Estimated by a model fitted to DFT

When the tetragonal FePt(001)/cubic GaP(110) interface is calculated with ML-predicted r2SCAN+rVV10 (remark: this method failed a lab check: work of separation), the interfacial work of separation is 3.2 J/m². We ran ML-predicted r2SCAN+rVV10 on Ru(0001) on RuB2(110) (ruthenium diboride structure) (remark: this method has passed no lab check, and failed one on pairs that react) and found that its interfacial work of separation is 4.58 J/m².